Machine-learning estimates, not calculations

At the surrogate HSE06 level, one Be atom in place of a host Zr atom with one Ta atom in place of a host Zr atom as its nearest neighbour in monoclinic ZrO2 (P21/c) shows a binding energy for E_F pinned at the conduction band's bottom of 0.18 eV.
According to ML-HSE06, one Li atom in an interstitial position as a nearest neighbour of As occupying one Hf site in monoclinic HfO2 has a binding energy (positive if they attract) (As_Hf(-1) + Li_i(+1) → As_Hf–Li_i(0)) of 0.71 eV.
According to ML-HSE06, the P_Si substitutional defect paired with one Ca atom in place of a host Si atom at nearest-neighbour distance in SiGe, ordered as zinc blende (the real alloy is random) has a binding energy (positive if they attract) (Ca_Si(0) + P_Si(+1) → Ca_Si–P_Si(+1)) of 0.31 eV.
According to surrogate HSE06, Zr occupying one Mg site next to an interstitial O atom in periclase (MgO) has a binding energy in the neutral charge state of 3.97 eV.
According to ML-estimated HSE06, a complex of an extra O atom between lattice sites and the Li_In substitutional defect at nearest-neighbour separation in bixbyite In2O3 has a stabilization energy of the pair in Li_In(-2) + O_i(0) → Li_In–O_i(-2) of 0.65 eV.
According to estimated HSE06, the Cl_O-F_i complex in sapphire (Al2O3) has a defect-pair binding energy for Cl_O(+1) + F_i(0) → Cl_O–F_i(+1) of 0.59 eV.
At the surrogate HSE06 level, a Si atom occupying a N site beside Na on the Si site in beta-Si3N4 (P63/m) shows an association energy for Na_Si(+1) + Si_N(+2) → Na_Si–Si_N(+3) of 7.59 eV.
At the ML-predicted HSE06 level, substitutional In on the Ge site paired with one F atom in place of a host Ge atom at nearest-neighbour distance in diamond-cubic Ge (Fd-3m) shows a neutral complex dissociation energy of 1.98 eV.
According to ML-HSE06, Nb on Ca's site next to O on F's site in CaF2 (Fm-3m) has a neutral-state association energy of 4.31 eV.
At the ML-predicted HSE06 level, S on the N sublattice directly beside one Y atom in place of a host B atom in cubic BN shows a binding energy (Fermi level at the conduction band's bottom) of 0.2 eV.
At the ML-predicted HSE06 level, one Te atom in place of a host O atom and the Fe_Zn substitutional defect on neighbouring sites in InGaZnO4 (P2/m) (an ordered alloy) shows a binding energy for Fe_Zn(0) + Te_O(0) → Fe_Zn–Te_O(0) of 0.32 eV.
According to ML-HSE06, the N-on-O substitution adjacent to S on the O sublattice in hexagonal La2O3 has a Fermi-level-dependent binding energy at the conduction band's bottom of 0.08 eV.
At the surrogate HSE06 level, a complex of Fe replacing a Be atom and a Cu_i interstitial in wurtzite BeO shows a binding energy associated with Fe_Be(-2) + Cu_i(-1) → Fe_Be–Cu_i(-3) of 0.5 eV.
According to ML-HSE06, the Cl_P-W_In complex in zinc-blende InP (F-43m) has a binding energy (Fermi level at mid-gap) of 0.12 eV.
According to estimated HSE06, the N_C-Si_C pair in diamond has an association energy for N_C(+1) + Si_C(0) → N_C–Si_C(+1) of 1.14 eV.
At the ML-predicted HSE06 level, a nearest-neighbor pair of a missing Ga atom and Ta replacing a Ga atom in wurtzite GaN shows a binding energy (positive if they attract) (Ta_Ga(+2) + v_Ga(-2) → Ta_Ga–v_Ga(0)) of 2.71 eV.